# Values estimated by a neural network for real and hypothetical materials (not first-principles results)

[ML-r²SCAN+rVV10 with HSE06 band edges] rhombohedral MoS₂(0001)/tetragonal GeO₂(100) stack: barrier height for holes going from MoS₂ to GeO₂ = 3.60 eV
[ML-r²SCAN+rVV10 with HSE06 band edges] NaBr(100)/Mg₂Si(110) stack: barrier height for holes going from NaBr to Mg₂Si = -4.19 eV
[ML-r²SCAN+rVV10 with HSE06 band edges] cubic BN(110)/RbF(100) stack: barrier height for holes going from BN to RbF = 1.49 eV
[ML-r²SCAN+rVV10 with HSE06 band edges] InOF(011)/CuGaSe₂(103) stack: barrier height for holes going from InOF to CuGaSe₂ = -2.86 eV
[ML-r²SCAN+rVV10 with HSE06 band edges] AgBr(110)/KPrTe₂(0001) stack (remark: 4f levels left out): barrier height for holes going from AgBr to KPrTe₂ = -1.49 eV
[ML-r²SCAN+rVV10 with HSE06 band edges] ZnAs(010)/SiGe(110) stack, coincidence cell 2: barrier height for holes going from ZnAs to SiGe = -0.25 eV
[ML-r²SCAN+rVV10 with HSE06 band edges] MgAl₂Se₄(0001)/BaNiO₃(101̄0) stack: barrier height for holes going from MgAl₂Se₄ to BaNiO₃ = 0.42 eV
[ML-r²SCAN+rVV10 with HSE06 band edges] LaSeF(101̄0)/Sr₂TiO₄(001) stack: barrier height for holes going from LaSeF to Sr₂TiO₄ = 0.61 eV